Surrogate-model predictions

| crystal | method | work per unit area to separate the interface into two free surfaces [J m⁻²] |
|---|---|---|
| TaB$_2$ (10$\bar{1}$1) [P6/mmm]/Bi (01$\bar{1}$2) [R$\bar{3}$m] interface | ML-r2SCAN+rVV10 | 1.3 |